Rough figures, taken from calculations and perturbed at random

Crystal & Space group & Case & Theory & Remark & Result \\
\hline
monoclinic HfO₂ & P2₁/c, no. 14 & pair made of an Y substitutional on Hf and a C substitutional on O & approximate HSE & - & association energy for (C_O-Y_Hf)⁺³ formed from C_O⁺⁴ + Y_Hf⁻¹ (positive means attraction) 1.11 eV \\
alpha-Al2O3 & R-3c & Ge on Al's site next to a vacancy of Al & approximate HSE & Ge_Al–v_Al can rearrange into a lower defect & trap level E_t − E_v (-1/-2) 1.7 eV \\